Approximate values: calculated results with some random noise added.

Question: For Y-site Hf next to Y-site Hf in cubic yttrium sesquioxide (Ia-3, No. 206), what is the transition level above valence band (+1/0) in approximate r2SCAN? Answer: about 4.11 eV.
The approximate r2SCAN+rVV10 number for the work of separation of Cmcm SnSe(010) covered by F-43m BeS(100) is about 0.8 J/m².
For Hf-site Al next to Cu at an interstitial site in m-hafnium(IV) oxide, approximate HSE06 gives the binding energy (positive if they attract) (Al_Hf(0) + Cu_i(+3) → Al_Hf–Cu_i(+3)) as 1.36 eV.
Within approximate r2SCAN, the energy relative to the main interface site (in place of Si, in the interior of Si0.5Ge0.5) for P in place of Ge or Si at the interface of Si0.5Ge0.5 on Si(110) (1.19×10¹⁴ per cm²) (remark: the alloy is an ordered stand-in) comes to about 0.1 eV.
Approximate r2SCAN predicts the lowest energy found relative to the nearest pair (charge -1, 4.52 Å apart) for substitutional N next to substitutional Pt in diamond cubic elemental silicon (Fd-3m, No. 227) (remark: N_Si–Pt_Si(-1) has rearranged away from the named sites) to be about 1.56 eV.
The work of separation obtained with approximate r2SCAN+rVV10 for P4/nmm NaMgAs(001) covered by I-43m Li<sub>3</sub>NbO<sub>4</sub>(100) is 0.1 J/m².
